Surrogate-model predictions

- monoclinic Ga2O3, B_Ga-Y_Ga pair: surrogate HSE06 binding energy of the 0 complex 0.37 eV
- rock-salt MgO, one I atom in place of a host O atom and Co at an interstitial site side by side: estimated HSE06 binding energy of the +1 complex 0.39 eV
- crystalline InGaZnO4, with Ga and Zn ordered in rows, nearest-neighbor pair of Se at an O site and substitutional Na on the In sublattice: ML-HSE06 complex binding energy, Na_In(0) + Se_O(+4) → Na_In–Se_O(+4) 3.96 eV
- cubic GaAs, Lu on Ga's site next to interstitial Co: surrogate HSE06 binding energy with pair and constituents neutral 0.14 eV
- wurtzite AlN (P63mc), Cd atom occupying an Al site next to a S_N substitution: estimated HSE06 charge-conserving binding energy for Cd_Al(0) + S_N(+1) → Cd_Al–S_N(+1) 0.26 eV
- α-BeO, Cu_i-F_i pair: estimated HSE06 binding energy, neutral complex from neutral partners 6.58 eV
- alpha-quartz SiO2 (P3221), S replacing an O atom next to Se in place of one O atom: ML-estimated HSE06 binding energy (positive if they attract) (between neutral defects) 0.14 eV
- tetragonal rutile SnO2, S_O substitutional defect with Mo substituting for Sn as its nearest neighbour: surrogate HSE06 energy released by the reaction Mo_Sn(+1) + S_O(0) → Mo_Sn–S_O(+1) 0.15 eV
- monoclinic HfO2, Br_O-La_Hf pair: ML-HSE06 pair binding energy for a Fermi level at the conduction band's bottom 0.45 eV
- wurtzite GaN (P63mc), Be on Ga's site next to Ti on Ga's site: ML-estimated HSE06 neutral binding energy 3.04 eV
- Hf0.5Zr0.5O2 in hafnia's polar orthorhombic form, with Hf and Zr in alternate (001) planes, Al occupying one Hf site paired with the W_Hf substitutional defect at nearest-neighbour distance: surrogate HSE06 binding energy (positive if they attract) (Al_Hf(0) + W_Hf(+2) → Al_Hf–W_Hf(+2)) 0.36 eV
- zinc-blende AlAs, vacant Al site beside La replacing an Al atom: ML-predicted HSE06 energy released by the reaction La_Al(0) + v_Al(+1) → La_Al–v_Al(+1) 0.68 eV